Rough figures, taken from calculations and perturbed at random.

The short answer is that the approximate HSE06 metastable (+2/+1) level's depth below the conduction band minimum for a vacancy–H defect pair (Va_P–H_i) in GaP (remark: v_P–H_i can rearrange into a lower defect) is about 1.83 eV.
For reference, the approximate HSE06 barrier height for holes going from Si0.75Ge0.25 to Si for the Si0.75Ge0.25/Si(001) heterointerface (remark: the alloy is an ordered stand-in) is about 0.12 eV.
Approximate r²SCAN predicts the energy of the interstitial configuration at the interface, measured from the primary interface site for the hydrogen interstitial at the interface between AlAs and the GaAs(001) substrate (1.56 x 10^14 cm^-2) (remark: a nearly equal site gives another shift) to be 0.01 eV.
The approximate HSE06 prediction for the association energy (energy released on pairing) for S_Ge[+2] + Sn_Ge[0] → (S_Ge–Sn_Ge)[+2] of a S–Sn defect pair (S_Ge–Sn_Ge) in Ge is about 0.65 eV.
[approximate r2SCAN with hybrid band edges] The barrier height for holes going from the semiconductor to the insulator for Hf0.6Sc0.4O1.54N0.17/GaN (remark: a learned potential made the glass) is 0.05 eV.
System: AlAs0.75P0.25/Al0.25Ga0.75As0.5P0.5 on AlAs0.375P0.625(001); functional: approximate HSE06 + SOC; barrier height for electrons going from the first layer to the second layer: 0.21 eV.
For the 3D migration energy barrier Em for diffusion of interstitial Fe in rhombohedral LiTaO3 (q = +3, unpaired electrons: 5) (remark: If the spin changes on the way, to 3 unpaired electrons, the barrier in r2SCAN could be as low as 2.51 eV), the approximate HSE06 value is 2.6 eV.
Note that the approximate r2SCAN (VASP, unrelaxed, k points: 4) segregation energy relative to the bulk for a-Ti0.50(Si,Ge)0.50/Si0.5Ge0.5 contact sample no. 7 with As_Ge at film site no. 3 (1 Ti + 3 Si coordination) is about -0.65 eV.
For an Al–Ga defect pair (Al_Mg–Ga_Mg) in MgO, the metastable (+2/+1) level relative to the valence band maximum at the approximate r²SCAN level of theory is about 4.18 eV.
The approximate HSE06 value of the E(interstitial in Si0.5Ge0.5 bulk) − E(main interface site) for the bromine interstitial defect at the interface formed by Si0.5Ge0.5 on the (001) face of silicon (1.69 x 10^14 cm^-2) (remark: the alloy is an ordered stand-in) is about -0.03 eV.
Entry for diffusion of interstitial Ag in zircon-type HfSiO4 (q = +1): approximate HSE06 migration energy along [0 0 1] = 0.1 eV.
The approximate r²SCAN prediction for the lowest obtained energy ΔE_min at 4.77 Å defect spacing and charge 0, measured from the closest-pair configuration of Cl on S's site next to P on S's site in 2H-MoS2 (P63/mmc) is 0.35 eV.
Approximate r²SCAN predicts the dopant energy difference (Si0.75Ge0.25 interior minus Si interior) for C substituting for Ge or Si at the Si0.75Ge0.25/Si(001) heterointerface (1.69 x 10^14 cm^-2) (remark: the alloy is an ordered stand-in) to be 0.09 eV.
